Surrogate-model predictions

ordered Hf0.5Zr0.5O2 in Pc, defect pair of lanthanum replacing zirconium and a hafnium vacancy defect (La_Zr–Vac_Hf), chemically ordered alloy by ML-estimated HSE06 -> binding energy (positive if they attract) (La_Zr(-1) + v_Hf(-4) → La_Zr–v_Hf(-5)) -0.1 eV